Machine-learning estimates, not calculations

crystal, method, work of separation [J m-2]
orthorhombic antimony trisulfide (100)/rhombohedral lanthanum aluminate (10-14), surrogate r2SCAN+rVV10, 0.49
Fd-3m MgCu2(111) on R3m NiS(10-11), surrogate r2SCAN+rVV10, 2.18